Machine-learning estimates (not calculations).

## ScCuSrSe2S (Cmcm, No. 63), substitutional Zn on the Sc site (Zn_Sc), in the growth that favours it most
ML-r²SCAN with HSE06 band edges results
remark: further charges may be stable
ΔHf (EF = E_VBM + Eg/2): 0.58 eV

## TiBa2PoO6 (Fm-3m, No. 225), Ti interstitial (Ti_i)
an ML model of the study of a defect (r²SCAN, against HSE06's band edges, with one trapped carrier's self-interaction removed) results
remark: further charges may be stable
defect formation energy for a midgap Fermi level, minimized over the allowed atomic chemical potentials: 4.40 eV